Surrogate-model predictions

orthorhombic BiInO3(010) on top of cubic SrCl2(110)
functional: ML-r2SCAN+rVV10
work of separation: 0.79 J/m²

Pd(111) on O-ended PdCoO2(0001) (delafossite structure)
functional: ML-r2SCAN+rVV10
remark: this method has passed no lab check, and failed one on pairs that react
work of separation: 2.92 J/m²

Al(001)–N-terminated ε-Fe2N-structured Ta2N(−12−11) interface
functional: ML-r2SCAN+rVV10
remark: this method has passed no lab check, and failed one on pairs that react
work of separation: 2.75 J/m²

RuAl(110)–molybdenum disilicide-structured WSi2(110) interface
functional: ML-r2SCAN+rVV10
remark: this method has passed no lab check, and failed one on pairs that react
work of separation: 4.56 J/m²